Machine-learning estimates, not calculations

crystal	method	remark	work of separation [J/m²]
ScSb (100)/BiInO3 (110) interface	ML-r2SCAN+rVV10	this method failed a lab check: work of separation	0.99